Compound, Space group, Method, Result
Mn13Fe18O46, R3m, ML-r2SCAN, predicted VBM–CBM gap 0.22 eV
"hexagonal molybdenum ditelluride (0001)/zinc indium selenide (001) interface, fit 2", -, ML-r²SCAN+rVV10 with HSE06 band edges, VBO (MoTe₂ − ZnIn₂Se₄) 0.09 eV